Approximate values from a learned model for known or invented materials (not first-principles results):

ML-r2SCAN+rVV10 shifted to the HSE06 gap run on Na2IrO6H6 (No. 147) finished: n(0) = 1.76
ML-r2SCAN+rVV10 shifted to the HSE06 gap run on In2ZnSeO3 (No. 4) finished: n(0) = 2.23
ML-r2SCAN+U shifted to the HSE06 gap run on C8H8O4Zn (P-1) finished: n(0) = 1.66
ML-r2SCAN shifted to the HSE06 gap run on SrZrV2O8 (P-3m1) finished: n(0) = 1.94
ML-r2SCAN+rVV10 shifted to the HSE06 gap run on MoW3Te4Se4 (No. 187) finished: n(0) = 3.72
ML-r2SCAN+U+rVV10 shifted to the HSE06 gap run on TiCrCuO4 (No. 11) finished: n(0) = 2.48
ML-r2SCAN shifted to the HSE06 gap run on ZnSr14CuO16 (No. 47) finished: n(0) = 1.86
ML-r2SCAN+rVV10 shifted to the HSE06 gap run on Cs3Cu2Sn2S9 (Cmcm) finished: n(0) = 2.41
ML-r2SCAN shifted to the HSE06 gap run on HgMgK2FrAs9 (No. 11) finished: n(0) = 2.81
ML-r2SCAN shifted to the HSE06 gap run on V2TiCaO8 (No. 15) finished: n(0) = 2.11
ML-r2SCAN+rVV10 shifted to the HSE06 gap run on Sn3H3N7O3 (No. 2) finished: n(0) = 1.97
ML-r2SCAN+U shifted to the HSE06 gap run on FeAuO3 (P21/m) finished: n(0) = 2.44
ML-r2SCAN+U shifted to the HSE06 gap run on CoNiAs2O7 (No. 14) finished: n(0) = 1.85
ML-r2SCAN+rVV10 shifted to the HSE06 gap run on C12H9BrInSb3O3 (No. 9) finished: n(0) = 2.04
ML-r2SCAN+rVV10 shifted to the HSE06 gap run on Au6AgK8Br23 (No. 8) finished: n(0) = 2.66
ML-r2SCAN shifted to the HSE06 gap run on ZrMgO3 (No. 14) finished: n(0) = 1.95
ML-r2SCAN+rVV10 shifted to the HSE06 gap run on Cs4IAt3 (Cmmm) finished: n(0) = 1.76
ML-r2SCAN shifted to the HSE06 gap run on IrSnCuS4 (No. 74) finished: n(0) = 3.11
ML-r2SCAN shifted to the HSE06 gap run on Mg3Li2SiSe6 (No. 2) finished: n(0) = 2.24
ML-r2SCAN+rVV10 shifted to the HSE06 gap run on C6H8Cl2N4 (No. 15) finished: n(0) = 1.77
ML-r2SCAN shifted to the HSE06 gap run on KTaO5Se (No. 57) finished: n(0) = 1.88
ML-r2SCAN shifted to the HSE06 gap run on K2Si2H7 (R3) finished: n(0) = 1.75
ML-r2SCAN shifted to the HSE06 gap run on Hg2KRb3H8 (No. 215) finished: n(0) = 1.78
ML-r2SCAN shifted to the HSE06 gap run on CdBa2SeO6 (No. 225) finished: n(0) = 2.05
ML-r2SCAN+rVV10 shifted to the HSE06 gap run on C6Tl8MnN2O4S (No. 63) finished: n(0) = 2.61
ML-r2SCAN+rVV10 shifted to the HSE06 gap run on YNa3At6 (No. 14) finished: n(0) = 2.11
ML-r2SCAN+rVV10 shifted to the HSE06 gap run on C11H16O6 (No. 4) finished: n(0) = 1.575
ML-r2SCAN+rVV10 shifted to the HSE06 gap run on HgTlCsCl6 (No. 149) finished: n(0) = 1.76
ML-r2SCAN shifted to the HSE06 gap run on Pa2PtPbO8 (No. 65) finished: n(0) = 2.34
ML-r2SCAN+U shifted to the HSE06 gap run on V4NiCuO12 (No. 5) finished: n(0) = 2.07
ML-r2SCAN+rVV10 shifted to the HSE06 gap run on K2InUS4 (P2/m) finished: n(0) = 2.71
ML-r2SCAN+rVV10 shifted to the HSE06 gap run on LaRbSe2 (No. 182) finished: n(0) = 2.22